None of the values below was calculated or measured; each is a machine-learned estimate of what the named method would yield. Some random noise has been added.

The table lists the surrogate HSE06 binding energy (energy released when two neutral defects form a neutral pair) for a complex of one Cl atom in place of a host S atom and an added Fe atom on top of the layer at nearest-neighbour separation in monolayer WS2 as 1.89 eV.
According to surrogate HSE06, the neutral binding energy (referenced to the two isolated neutral defects, positive if pairing is favoured) for the first-neighbour pair formed by one Cu atom in an interstitial position and Nb at a site normally held by W in bulk 2H-WS2 equals about 1.7 eV.
With exchange and correlation described by surrogate HSE06, the defect-defect binding energy for a pair of adjacent defects in HfO2 (P21/c) comprising a single C atom replacing O and Se occupying one O site (remark: all defects neutral) is 1.8 eV.
For reference, the surrogate HSE06 neutral binding energy (referenced to the two isolated neutral defects, positive if pairing is favoured) for wurtzite ZnO containing a single Ta interstitial and Zr occupying one Zn site as nearest neighbours is -0.45 eV.
In this work, the neutral complex binding energy for the P_Si substitutional defect paired with Pt at a site normally held by Si at nearest-neighbour distance in 3C-SiC at the surrogate HSE06 level is 2.60 eV.
Method: surrogate HSE06; property: pair dissociation energy (energy needed to split the neutral pair into isolated neutral defects); structure: a defect pair in cubic BN with an extra S atom between lattice sites next to the Ta-on-B substitution; value: 4.48 eV.
Our surrogate HSE06 estimate of the pair binding energy for a single Sc atom replacing Al directly beside the O vacancy in α-Al2O3 (remark: all defects neutral) is 0.13 eV.
The surrogate HSE06 functional places the binding energy (energy released when two neutral defects form a neutral pair) for a complex of Li substituting for Sc and interstitial Ta at nearest-neighbour separation in Sc2O3 at 7.3 eV.
For the 1NN complex of a single N atom replacing C with one Co atom in an interstitial position in 3C-SiC, the binding energy (neutral pair relative to its separate neutral parts, positive if bound) at the surrogate HSE06 level of theory is 1.4 eV.
Property: defect-pair binding energy; system: a defect pair in Cu2O (Pn-3m) with Mo substituting for Cu next to the O monovacancy (remark: all defects neutral); surrogate HSE06 value: 0.89 eV.
Q: What is the surrogate HSE06 pair binding strength (energy by which the neutral pair lies below its separate neutral constituents) for a single Au adatom and one Ru atom adsorbed on the sheet side by side in monolayer WSe2? A: 2.3 eV.
The surrogate HSE06 functional places the pair binding energy for substitutional Cd on the Ce site immediately neighbouring Na on the Ce sublattice in fluorite CeO2 (remark: all defects neutral) at about 0.2 eV.
Method: surrogate HSE06; property: binding energy; structure: substitutional N on the O site adjacent to substitutional Zr on the Al site in rhombohedral LaAlO3 (remark: all defects neutral); value: 3.51 eV.
For Fe occupying one C site adjacent to a vacancy on the C sublattice in C (Fd-3m), surrogate HSE06 gives the pair binding energy (neutral charge states, negative if unbound) as about 5.0 eV.
The surrogate HSE06 prediction for the complex binding energy (sum of the two neutral formation energies minus that of the neutral pair) of interstitial Ru and the S_O substitutional defect in adjacent positions in the Al2O3 (R-3c) lattice is about 0.3 eV.
